Estimates for ideal, clean interfaces

surrogate r2SCAN+rVV10 run on Fm-3m ZrN(100) on Fd-3m ZrMo2(100) finished: work of interfacial separation = 3.64 J m-2
surrogate r2SCAN+rVV10 run on P4/nmm InBi(001) on Pnma Ca2Sn(100) (remark: this method failed a lab check: work of separation) finished: work of interfacial separation = 1.07 J m-2
surrogate r2SCAN+rVV10 run on hexagonal molybdenum monocarbide (10-10) on orthorhombic GeAsSe(001) (remark: this method failed a lab check: work of separation) finished: work of interfacial separation = 0.69 J m-2
surrogate r2SCAN+rVV10 run on monoclinic Sr2Ru3O10(10-1) on orthorhombic diniobium carbide (011) finished: work of interfacial separation = 4.12 J m-2
surrogate r2SCAN+rVV10 run on trigonal Ho2O2Se(0001) on cubic aluminum phosphide (111)B finished: work of interfacial separation = 1.14 J m-2
surrogate r2SCAN+rVV10 run on I4/m Hf5Te4(110) on P63/mcm Sc5Si3(10-10) finished: work of interfacial separation = 1.73 J m-2
surrogate r2SCAN+rVV10 run on P-3m1 Pr2O3(0001) on P-3m1 MgBr2(0001) finished: work of interfacial separation = 0.39 J m-2
surrogate r2SCAN+rVV10 run on cubic niobium carbide (100) on tetragonal tin dioxide (100) (remark: this method failed a lab check: work of separation) finished: work of interfacial separation = 1.59 J m-2